Ni(ClO3)2 (R-3m), at 300 K by ML-r²SCAN+U → monoisotopic lattice thermal conductivity 2.65 W/mK
AgMg2AlTe4 (#121), Ba_{Te} by an ML model of the study of a defect (r²SCAN+rVV10, against HSE06's band edges, with one trapped carrier's self-interaction removed) (remark: further charges may be stable) → mid-gap defect formation energy in the most favourable chemical-potential limit 4.01 eV
Rb2Cr2O(AsO4)2 (#62) by ML-hybrid DFT (HSE06) → predicted bandgap 3.94 eV
K2UO4 (potassium uranate) (#139) by ML-DFT (r2SCAN) → modulus of rigidity 29.7 GPa
rhombohedral MoS2(0001)/hexagonal CdS(11-20) heterostructure by ML-r²SCAN+rVV10 with HSE06 band edges → valence band offset ΔEv (positive if lower in CdS) 0.82 eV
Zr3N4 (zirconium(IV) nitride) (#220), P_{N} by ML-hybrid DFT (HSE06) (remark: further charges may be stable) → (0/+1) charge transition level above the VBM 0.42 eV
amorphous Ge79Te21 by ML-r²SCAN+rVV10 (remark: a learned potential made the glass) → elastic modulus 56 GPa
cubic PbSe(110)/cubic ScNiSb(110) heterostructure, lattice match 2 by ML-r²SCAN+rVV10 with HSE06 band edges → valence band offset ΔEv (positive if lower in ScNiSb) -0.83 eV
Zr3Re3Si2Bi (Pnma) by ML-DFT (r2SCAN) → bulk modulus B0 182 GPa
LaOs2 deposited on GaAs(100) by ML-DFT (r2SCAN) → interfacial energy σ -1.25 J m-2
PbTiO3/BiAl0.25Sc0.75O3 on AgNbO3(001) by an ML model of a dielectric-dependent hybrid + spin-orbit coupling (remark: this method failed a lab check) → valence band offset ΔEv (positive if lower in BiAl0.25Sc0.75O3) 0.13 eV
VNi3Ga4 (P4/nmm), (100) surface by an ML model of the study of adsorption in HSE06+D4 (starting from r²SCAN's structures) → H* adsorption energy ΔE_ads (hybrid DFT, HSE06+D4) -0.86 eV
Ca2PdZrO6 (P21/c) by ML-DFT (r2SCAN) (remark: without LO-TO splitting) → highest phonon wavenumber at q = 0 (without LO–TO splitting) 747 cm^-1
Cs2SiTe4 (#29) by ML-r²SCAN and r²SCAN+rVV10 → high-frequency relative permittivity 5.74
K2NaNbO4 (#64) by ML-DFT (r2SCAN) → conduction-band effective mass 0.59 mₑ
HfTi–Al2O3 interface, with 4.5 interfacial O atoms per nm² by ML-DFT (r2SCAN) (remark: a learned potential made the glass; this method failed a lab check) → effective metal work function 3.62 eV
2L-Mn2NiSe4 by ML-r²SCAN+rVV10 (remark: this method failed a lab check) → ideal work of separation 0.471 J m-2
Cu2As deposited on InGaAs2(001) by ML-DFT (r2SCAN) → interfacial energy σ 0.50 J m-2
NbN (I41md) by ML-DFT (r2SCAN) → high-frequency relative permittivity 23.4
HfFe3Co4 (#229) by ML-DFT (r2SCAN) → predicted bandgap 0.00 eV
La6SbTe5 (#12) by ML-r²SCAN+rVV10 → predicted bandgap 0.00 eV
Ga2SiTe (#122), (1 1 0) surface by ML-RPBE → RPBE adsorption energy of H -0.07 eV
Sr2Bi2Se5 (#62), (1 2 1) surface by ML-r²SCAN+rVV10 → ionisation energy 5.01 eV
orthorhombic TaVO5(100)/orthorhombic Si2N2O(100) heterostructure by ML-r²SCAN+rVV10 with HSE06 band edges → valence band offset ΔEv (positive if lower in Si2N2O) -0.54 eV
Pt3Pb–HfSiO4 interface by ML-DFT (r2SCAN) (remark: a learned potential made the glass) → work of adhesion Wad for rigid separation 0.44 J m-2
rhombohedral NaInS2(10-11)/rhombohedral InSe(0001) heterostructure, lattice match 2 by ML-r²SCAN+rVV10 with HSE06 band edges → valence band offset ΔEv (positive if lower in InSe) -0.30 eV
C (P63/mmc), dilute Co solute on C's site by ML-r²SCAN+rVV10 → heat of solution with respect to the pure elemental solute 3.63 eV
Ge0.07Si0.16As0.3Se0.47 glass by ML-hybrid DFT (HSE06) (remark: a learned potential made the glass) → predicted Eg (without band tails) 2.24 eV
KScW2O8 (potassium scandium tungstate) (#164) by ML-r²SCAN+rVV10 → hole effective mass 3.2 mₑ
Sr2GeBr6 (#14) by ML-r²SCAN+rVV10 → conduction-band effective mass 1.13 mₑ
B0.71W0.29O1.94 glass by ML-r²SCAN+rVV10 (remark: a learned potential made the glass) → density 3.53 g/cm^3
Zr3Se5 (#9) by ML-vdW-DF3-opt2 → formation enthalpy -1.44 eV/atom